Estimated by a model fitted to DFT

With ML-estimated r²SCAN+rVV10, we obtain for Cu3Au-type VIr3(110) on top of cubic Li2AgSb(110) (remark: this method failed a lab check: work of separation) a work of separation per unit area of 3 J/m2.
With ML-estimated r²SCAN+rVV10, we obtain for face-centered cubic Pd(111) on top of orthorhombic BiNbO4(010) (remark: this method failed a lab check: work of separation) a work of separation per unit area of 1 J/m2.